Learned estimates of DFT results for real and hypothetical materials (not calculations):

Y2Zr2B2MoO13 [P1] was studied in ML-HSE06, where its electronic polarisability equals 26.4 Å³ per formula unit.

Within ML-r2SCAN, HfNBr [P4/nmm, no. 129] is found to have an electronic polarisability of 7.8 Å³ per formula unit.

LiBa2AsO [P21/m] was studied in ML-r2SCAN, where its electronic polarisability equals 19.3 Å³ per formula unit.

Within ML-r2SCAN+U and HSE06, MnFe5Co3O14 [P-1] is found to have an electronic polarisability of 37.4 Å³ per formula unit.

Within ML-r2SCAN, CuC6H8O4·2H2O [P-1, no. 2] is found to have an electronic polarisability of 17.9 Å³ per formula unit.

AgZn2GaSe4 [I-42m, no. 121] was studied in ML-HSE06, where its electronic polarisability equals 29.3 Å³ per formula unit.

Within ML-r2SCAN+U and HSE06, CaMn(CO3)2 [R-3, no. 148] is found to have an electronic polarisability of 10.0 Å³ per formula unit.

Within ML-r2SCAN, MgPaO3 [C2/m, no. 12] is found to have an electronic polarisability of 9.8 Å³ per formula unit.

Within ML-HSE06, CaHgSe2 [Pmn21, no. 31] is found to have an electronic polarisability of 17.7 Å³ per formula unit.

Within ML-r2SCAN, K2BeS2 [Ibam, no. 72] is found to have an electronic polarisability of 12.3 Å³ per formula unit.

Within ML-HSE06, K4Ru2OBr10 [I4/mmm, no. 139] is found to have an electronic polarisability of 65.5 Å³ per formula unit.

Within ML-HSE06, CrSb2O6 [P-31m, no. 162] is found to have an electronic polarisability of 13.5 Å³ per formula unit.

CaAl2P2 [P63/mmc] was studied in ML-HSE06, where its electronic polarisability equals 17.9 Å³ per formula unit.

Fe4Nb2O9 [Pna21] was studied in ML-HSE06, where its electronic polarisability equals 22.9 Å³ per formula unit.

Li2LaBiSe4 [P2/m, no. 10] was studied in ML-r2SCAN+rVV10 and HSE06, where its electronic polarisability equals 31.9 Å³ per formula unit.

FeIn3O8 [Cm] was studied in ML-HSE06, where its electronic polarisability equals 20.8 Å³ per formula unit.

Ga7AlP8 [F-43m, no. 216] was studied in ML-r2SCAN, where its electronic polarisability equals 57.2 Å³ per formula unit.

Sc6MoO12 [R-3] was studied in ML-r2SCAN, where its electronic polarisability equals 29.2 Å³ per formula unit.

K5InI6 [C2] was studied in ML-HSE06, where its electronic polarisability equals 51.9 Å³ per formula unit.

Within ML-HSE06, Li2ThF6 [C2/m, no. 12] is found to have an electronic polarisability of 7.8 Å³ per formula unit.

Within ML-r2SCAN and r2SCAN+rVV10, Ba4In2Te2S5 [P4/mbm, no. 127] is found to have an electronic polarisability of 55.4 Å³ per formula unit.

Sr3AcBiS6 [R-3c, no. 167] was studied in ML-r2SCAN and r2SCAN+rVV10, where its electronic polarisability equals 43.7 Å³ per formula unit.

Within ML-HSE06, CsPrSe2 [P213] is found to have an electronic polarisability of 18.8 Å³ per formula unit.

Within ML-r2SCAN and r2SCAN+rVV10, B2InAsTe3 [Cm, no. 8] is found to have an electronic polarisability of 31.9 Å³ per formula unit.

Within ML-r2SCAN and r2SCAN+rVV10, Rb2Li3SnBi3Br18 [Fm-3m, no. 225] is found to have an electronic polarisability of 85 Å³ per formula unit.

Within ML-HSE06, TlInSnCl6 [C2] is found to have an electronic polarisability of 29.8 Å³ per formula unit.

Within ML-r2SCAN and HSE06, Ca2NiN2 [C2/m, no. 12] is found to have an electronic polarisability of 12.4 Å³ per formula unit.

Co3Mn3Sb2O16 [P1, no. 1] was studied in ML-HSE06, where its electronic polarisability equals 38.6 Å³ per formula unit.

AlNiO3 [P63mc, no. 186] was studied in ML-r2SCAN+U, where its electronic polarisability equals 7.0 Å³ per formula unit.

CsInAsPO7 [P-1, no. 2] was studied in ML-HSE06, where its electronic polarisability equals 15.2 Å³ per formula unit.

BeSi2Ge2N6 [P21, no. 4] was studied in ML-r2SCAN, where its electronic polarisability equals 15.3 Å³ per formula unit.

CaYAgSe2S [Cmcm] was studied in ML-HSE06, where its electronic polarisability equals 21.3 Å³ per formula unit.